Output of a DFT surrogate for materials that may not exist.

* Cu₂ZnSnS₄ (100) with a ZnO (112̄0) overlayer: ML-r2SCAN+rVV10 with HSE06 band edges conduction band offset of ZnO with respect to Cu₂ZnSnS₄ -0.01 eV
* Sc₂Au₂Zn₁₅ (#166): ML-DFT-r2SCAN θ_Debye 325 K
* Cd₄Al₆O₁₂Te (#217): ML-DFT-r2SCAN maximum longitudinal g coefficient 38 mV m/N
* HfInAg₅Au₁₀ (#6): ML-DFT-r2SCAN imaginary dielectric function ε2 (interband only) at 2 eV 14.9